We used a machine-learned model to estimate what the named method would give for every value below; these are not calculations or measurements. Some random noise has been added.

The ML-predicted HSE06 result for the defect-pair binding energy (all species neutral, positive for attraction) of SiGe (F-43m) with the Re_Si substitutional defect sitting right next to one Au atom in an interstitial position is 0.99 eV.
Checked the ML-predicted r2SCAN+rVV10 relaxed work of separation (impurity left on the energetically preferred surface) for NiAl(110)/N-ended TaN(11-21) (ε-TaN structure) with a sheet density of 8.6e14 B atoms per cm² between film and substrate (remark: this method has passed no lab check, and failed one on pairs that react) and got 3.7 J/m².
ML-predicted HSE06 puts the binding energy for the nearest-neighbour configuration of Y at a site normally held by La and B substituting for La in hexagonal La2O3 (remark: all defects neutral) at 0.5 eV.
Within ML-predicted r2SCAN, the relaxed film-substrate work of separation for the Ag(111)/sinoite-type Si2N2O(010) junction incorporating 12.8 O atoms per square nanometre (remark: not checked against measurements) comes to 1.6 J/m2.
In ML-predicted HSE06, the defect-pair binding energy (all species neutral, positive for attraction) associated with Sc at an interstitial site as a nearest neighbour of the Li-on-Si substitution in SiGe (F-43m) is about 2.9 eV.
ML-predicted HSE06 | the 1NN complex of Nb on a host lattice site with Cl at an interstitial site in Ge (Fd-3m) | pair binding energy (neutral charge states, negative if unbound) | 2.0 eV
Method: ML-predicted r2SCAN; property: work of separation after relaxation; structure: the interface between Ni(111) and rutile-type SnO2(110) containing H at a coverage of 1/4 ML (remark: not checked against measurements); value: about 1.09 J/m².
For a single W interstitial at the boundary between Si(111) and a film of Ti3Pt5 (remark: an idealized interface), the interface segregation energy at the ML-predicted r2SCAN level of theory is -2.35 eV.
In ML-predicted HSE06, the binding energy associated with Be substituting for B adjacent to a single Mo interstitial in BN (F-43m) (remark: all defects neutral) is 5.32 eV.
For the defect binding energy (pair and separate parts all uncharged, positive means bound) of the Mn_Ga substitutional defect directly beside Co at a site normally held by Ga in wurtzite GaN, ML-predicted HSE06 yields 1.15 eV.
For reference, the ML-predicted r2SCAN+rVV10 relaxed work of separation for the CuAu(101)/rutile-type ZnF2(110) junction incorporating F at 0.20 monolayer coverage (remark: this method failed a lab check: a work of adhesion's change between two substrates) is 0.8 J/m².
The table lists the ML-predicted r2SCAN+rVV10 relaxed work of separation (cost per unit area of detaching the film, with the impurity on the more favourable face) for Au(001) on NaCl(110) (rock salt structure) with F at a coverage of 3/4 ML where the two meet (remark: this method failed a lab check: a work of adhesion's change between two substrates) as about 0.98 J/m².
The ML-predicted r2SCAN prediction for the interfacial work of separation (both surfaces relaxed, impurity retained by the one that binds it more strongly) of lithium metasilicate-type Li2SiO3(100) covered first with 4.0 atoms/nm² of B and then with Tl(0001) (remark: not checked against measurements) is 0.2 J/m².
Q: What is the ML-predicted HSE06 neutral complex binding energy for Br substituting for F and a single Sr atom replacing Ca in adjacent positions in the CaF2 lattice? A: 0.78 eV.
